Estimates, from a fitted model

compound | ML-estimated E_g [eV]
Sc0.6In0.4N: 2.17
MnFeAgO4: 1.38
GdAu2BiO6 (Pnma, #62): 2.05
Ag0.97K0.03InO2: 2.53
Mg0.92S0.95O0.05: 5.20
TaTl3Se4: 1.75
Bi2S2Se: 0.56
Al0.3Cd0.55Sb0.45Te0.7: 1.11
Dy0.95Er0.05ClO: 5.65
CsCuSnSe3: 1.16
Sn2MgS5: 2.02
Cs1.9Rb0.1Te (Fm-3m, #225): 3.35
CuGa0.94In0.06S2: 2.38
NaSrPSe4: 2.69
NaIn2CuS4: 1.76
HgSiSe3: 1.90